Surrogate-model predictions (not first-principles results).

Formula, Space group, Functional, Remark, Result
Bi9In3Li6Sr5, C2/m, ML-r²SCAN, -, total magnetic moment per atom 0.000 μB per atom
Re(0001) on a Ta-terminated Ta2AlC(0001) substrate, -, ML-r2SCAN+rVV10, this method failed a lab check, contact angle 38 deg
C16F16ClMnSc2O3, P2_1, ML-HSE, -, estimated smallest direct gap 3.95 eV
BiSr4LiTe3, P-3m1, ML-r2SCAN+rVV10, -, E_coh 3.78 eV atom⁻¹
V3BaO5, P2_1/m, ML-HSE, -, refractive index n 2.52
BPt6Ga2, C2/m, ML-r²SCAN, -, root-mean-square Fermi velocity 5.64 ×10⁵ m/s
PdZrP, Pnma, ML-r²SCAN, -, vibrational Helmholtz energy A_vib at 1000 K -360 meV per atom
Y7Ge2Se2, Imm2, ML-r²SCAN, -, root-mean-square Fermi velocity 2.10 ×10⁵ m/s
RhMgAs, P-62m, ML-r²SCAN, -, 550 nm reflectance 45.3 %
Al3Ta2Ge2, C2/m, ML-r²SCAN, -, density of states at the Fermi level 0.335 per eV per atom
Ni14CdTe, Pmm2, ML-r²SCAN, -, Drude plasma energy (maximum over directions) 3.78 eV
Mo4Hg3Sr14O27, Pnnm, ML-r²SCAN, -, frequency of the strongest IR mode 480 cm-1